Throughout this document, values are a machine-learned model's estimates of what the named functional would produce, not calculations or measurements. Some random noise has been added.

The trap binding energy (last interstitial only, all species neutral, positive if trapped) obtained with ML-HSE06 for one Sc atom in an interstitial position trapped by a vacancy with four In on neighbouring lattice sites in Si (Fd-3m) is about 1.50 eV.
Turning to the Rh(001)/rutile-type SnO2(110) junction incorporating 12.8 atoms/nm² of C (remark: this method failed a lab check: a work of adhesion's change between two substrates), the ML-r2SCAN+rVV10 relaxed work of separation (cost per unit area of detaching the film, with the impurity on the more favourable face) amounts to 1.3 J/m2.
The ML-r2SCAN+rVV10 data give the relaxed separation work (lower of the values for leaving the impurity on the film or on the substrate) for a film of Ru(0001) on TiO2(110) (rutile structure) with a sheet density of 1.3e15 C atoms per cm² at the interface (remark: this method failed a lab check: a work of adhesion's change between two substrates) as 1.6 J/m2.
Question: For the Au(111)-on-Ta-ended Ta2N(0001) (ε-Fe2N structure) interface carrying 1.1e15 atoms/cm² of N (remark: this method has passed no lab check, and failed one on pairs that react), what is the relaxed separation work (lower of the values for leaving the impurity on the film or on the substrate) in ML-r2SCAN+rVV10? Answer: 0.90 J/m2.
Result for the Ge_Si substitutional defect at the boundary between Si(110) and a film of Sb (arsenic type) (remark: an idealized interface), ML-r2SCAN level, dopant segregation energy: about -0.11 eV.
Turning to a dopant-vacancy complex of composition CSeV in germanium (remark: all defects neutral), the ML-HSE06 total binding energy amounts to 2.5 eV.
The ML-HSE06 value of the binding energy (drop in energy from two distant neutral defects to one neutral pair) for a vacant O site in rutile TiO2 after capturing the Cu interstitial is 0.5 eV.
This section concerns one Sn atom in place of a host Ge atom at the Ge(001) face beneath a layer of Ag (remark: an idealized interface), whose best-site segregation energy (interface minus semiconductor interior) in ML-r2SCAN is -0.7 eV.
The ML-HSE06 data give the incremental interstitial binding energy for the Na_i defect held at the Be3V cluster in germanium (remark: all defects neutral) as 2.8 eV.
Q: What is the ML-r2SCAN segregation energy (best interface site versus semiconductor bulk, negative values favour pile-up) for the Os/Ge(111) interface with substitutional Si (remark: an idealized interface)? A: -0.5 eV.
For an extra Nb atom between lattice sites at the Si(110) face beneath a layer of CaGe (CrB type) (remark: an idealized interface), the interface segregation energy (lowest-energy interface site minus semiconductor bulk site) at the ML-r2SCAN level of theory is -1.2 eV.
If you need the bulk-to-interface segregation energy for the amorphous Ga2O3/Si(001) interface with interstitial Ag (remark: an idealized interface; a learned potential made the glass), ML-r2SCAN gives -1.9 eV.
The entry for the complex formed when Cr at an interstitial site joins a vacancy decorated with four Sb on adjacent substitutional sites in silicon records the ML-HSE06 sequential binding energy (energy with which the preformed neutral cluster holds one further neutral interstitial) as about 1.12 eV.
In the case of the defect in silicon made by adding Cu at an interstitial site to a single In2V defect (remark: all defects neutral), the incremental interstitial binding energy from ML-HSE06 is 2.3 eV.
